Machine-learning estimates, not calculations

Q: What does estimated HSE06 give for a Be atom occupying a Hf site next to Nb replacing a Hf atom in monoclinic HfO2 (space group P21/c)?
A: The binding energy in the neutral charge state is 2.86 eV.